Surrogate-model predictions

[surrogate r2SCAN+rVV10] R3m KBrO3(11-20) on Pmmm KAuO2(010): work of separation = 0.34 J m⁻²
[surrogate r2SCAN+rVV10] P6₃/mmc Tm(0001)/Pm-3m Ni₃Ge(111) junction: work of separation = 3.76 J m⁻²
[surrogate r2SCAN+rVV10] P6₃/mmc Sc₂O₂S(0001)/I4/mmm Ba₂ZnN₂(101) junction: work of separation = 0.47 J m⁻²
[surrogate r2SCAN+rVV10] P-3m1 MgI₂(0001)/C2/c BiVO₄(010) junction: work of separation = 0.25 J m⁻²
[surrogate r2SCAN+rVV10] P2₁/m Ta₂Se₃(10-1)/F-43m GaAs(110) junction (remark: this method failed a lab check: work of separation): work of separation = 0.33 J m⁻²
[surrogate r2SCAN+rVV10] Fm-3m Al(111)/R-3 CaPdF₆(11-20) junction (remark: this method failed a lab check: work of separation): work of separation = 3.02 J m⁻²
[surrogate r2SCAN+rVV10] P6₃/mmc Cd(10-10)/P-3m1 Ta₂C(01-11) junction: work of separation = 2.44 J m⁻²
[surrogate r2SCAN+rVV10] P-31m Ta2N(11-2-1) on P6/mmm MgB2(10-10): work of separation = 4.49 J m⁻²
[surrogate r2SCAN+rVV10] P63/m LaBr3(10-10) on F-43m ZnSe(111)A: work of separation = 0.24 J m⁻²
[surrogate r2SCAN+rVV10] Pnma NiGe(011) on P42/mnm MoO2(100): work of separation = 1.01 J m⁻²
[surrogate r2SCAN+rVV10] Pt(111) on N-ended Ta2N(−12−11) (ε-Fe2N structure) (remark: this method has passed no lab check, and failed one on pairs that react): work of separation = 4.21 J m⁻²
[surrogate r2SCAN+rVV10] I-42d CuInSe2(101) on R-3m KHoS2(0001): work of separation = 0.28 J m⁻²
[surrogate r2SCAN+rVV10] P6₃/mmc Ru(10-10)/P-3m1 MgBr₂(0001) junction (remark: this method failed a lab check: work of separation): work of separation = 0.43 J m⁻²
[surrogate r2SCAN+rVV10] V-ended SrVO₃(001)–Fe(110) interface (remark: this method has passed no lab check, and failed one on pairs that react): work of separation = 2.37 J m⁻²
[surrogate r2SCAN+rVV10] I4/mcm W5Si3(101) on C2/c Nb2O5(100) (remark: this method failed a lab check: work of separation): work of separation = 2.11 J m⁻²
[surrogate r2SCAN+rVV10] R-3c Ti₂O₃(0001)/Cmc2₁ Si₂N₂O(010) junction (remark: this method failed a lab check: work of separation): work of separation = 2.86 J m⁻²
[surrogate r2SCAN+rVV10] P4/mmm BaNb₇O₉(001)/Pm-3m MgAu(100) junction: work of separation = 1.35 J m⁻²
[surrogate r2SCAN+rVV10] I4/mcm CoSn₂(100)/P-3m1 Ni₂In₃(10-10) junction: work of separation = 2.1 J m⁻²
[surrogate r2SCAN+rVV10] Fm-3m ThP(100)/I-4 ZnGa₂Te₄(100) junction (remark: this method failed a lab check: work of separation): work of separation = 0.86 J m⁻²
[surrogate r2SCAN+rVV10] R-3m BaTiF₆(11-20)/P-3m1 MgI₂(0001) junction: work of separation = 0.17 J m⁻²
[surrogate r2SCAN+rVV10] I4₁/amd Sn(100)/Pmn2₁ Cu₂CdGeS₄(010) junction (remark: this method failed a lab check: work of separation): work of separation = 0.45 J m⁻²
[surrogate r2SCAN+rVV10] R-3m Bi(01-12)/P6₃/mmc CuAlO₂(11-20) junction (remark: this method failed a lab check: work of separation): work of separation = 0.45 J m⁻²